None of the values below was calculated or measured; each is a machine-learned estimate of what the named method would yield. Some random noise has been added.

The value we adopt for the ML-estimated r2SCAN energy of segregation (dopant at the optimal interface site minus dopant in the semiconductor) of one Ge atom in place of a host Si atom at the La/Si(110) interface (remark: an idealized interface) is -0.30 eV.
Based on ML-estimated r2SCAN, the segregation energy per atom (most stable interface position minus a position inside the semiconductor) for the C_Si substitutional defect at the interface of SiGe(110) with an overlayer of ZrPt3 (remark: an idealized interface) is estimated at -0.33 eV.
As for B occupying one Si site at the interface that Si(001) forms with HfRu (relaxed from COD 1538250) (remark: an idealized interface), the dopant segregation energy with ML-estimated r2SCAN comes out at about -0.67 eV.
For a substitutional Te atom at the C49-TiSi2 (C49)/Ge(111) interface (remark: an idealized interface), the bulk-to-interface transfer energy (dopant energy at the best interface site minus that in the semiconductor) at the ML-estimated r2SCAN level of theory is -2.7 eV.
Within the ML-estimated r2SCAN approximation, the segregation energy (negative when the best interface site is more stable than a site inside the semiconductor) for a single Ga atom replacing Si placed at the NbGe2-on-Si(110) interface (remark: an idealized interface) takes the value -1.1 eV.
According to ML-estimated r2SCAN, the dopant segregation energy (positive if the dopant prefers the semiconductor interior to every interface site) for a substitutional N atom at an interface site in the Ga/Si(111) stack (remark: an idealized interface) equals -1.2 eV.
